Approximate values from a learned model (not calculations):

a film of Mo3Ga on germanium(001) was studied in ML-r2SCAN, where its interface energy per unit area equals 1.4 J/m^2.
Within ML-r²SCAN+rVV10, amorphous Ge24Se38S19Te19 (remark: a learned potential made the glass) is found to have a mass per unit volume of 4.1 g cm⁻³.
the tetragonal BeSiAs2 (110) surface in I-42d, no. 122 was studied in ML-r2SCAN, where its ionization potential equals 5.5 eV.
I4/mcm thallium indium diselenide (100) covered by R-3m sodium yttrium sulfide (10-11) was studied in ML-r²SCAN+rVV10 with HSE06 band edges, where its valence band lineup (NaYS2 measured from TlInSe2) equals -0.8 eV.
Within ML-r²SCAN+rVV10 with HSE06 band edges, I-42d copper indium diselenide (110) covered by R-3c iron borate (0001) is found to have a valence band lineup (FeBO3 measured from CuInSe2) of -2.4 eV.
Within ML-r2SCAN, monoclinic NiGeSb2 in P21/c, no. 14 is found to have an E_f of 0.0 eV/atom.
amorphous Nb0.9Ge0.1O2.45 on monolayer MoS2 was studied in ML-r²SCAN with hybrid band edges (remark: a learned potential made the glass; this method failed a lab check), where its electron injection barrier equals 0.4 eV.
Within ML-r²SCAN+rVV10, the Cu3Au(111)/Al-terminated Ti2AlN(0001) interface (remark: this method failed a lab check) is found to have an interface separation energy of 3.2 J/m^2.